Values estimated by a neural network for materials that may not exist (not simulated directly):

Crystal  Functional  Remark  Work of separation W<sub>sep</sub> [J/m2]
bilayer CaBi<sub>2</sub>O<sub>4</sub>  ML-r²SCAN+rVV10  this method failed a lab check  0.364
bilayer TiOBr  ML-r²SCAN+rVV10  this method failed a lab check  0.232
bilayer Pb<sub>2</sub>Bi<sub>2</sub>O<sub>5</sub>  ML-r²SCAN+rVV10  this method failed a lab check  0.373
bilayer Ge2PdS6  ML-r²SCAN+rVV10  this method failed a lab check  0.279
bilayer Mg<sub>2</sub>In<sub>2</sub>S<sub>5</sub>  ML-r²SCAN+rVV10  this method failed a lab check  0.325
bilayer MgAsSe<sub>3</sub>  ML-r²SCAN+rVV10  this method failed a lab check  0.242
bilayer CaBr(OH)  ML-r²SCAN+rVV10  this method failed a lab check  0.322
bilayer PbSb<sub>2</sub>Te<sub>2</sub>S<sub>2</sub>  ML-r²SCAN+rVV10  this method failed a lab check  0.306